## Ba5TeO4 (Immm), at 300 K
ML-r2SCAN+rVV10 results
frequency below which heat is carried (50%): 45.8 cm-1

## Ag3CuIn4S8 (P-4, No. 81), at 300 K
ML-r2SCAN+rVV10 results
frequency below which heat is carried (50%): 25.5 cm-1